Compound & Functional & Remark & Threshold shift [V] \\
\hline
SiO2/HfO2 (amorphous, oxide dipole layer with Lu/Nd = 75/25) & ML-r2SCAN & a learned potential made the glass; this method failed a lab check; the HfO2 is largely crystalline & -0.33 \\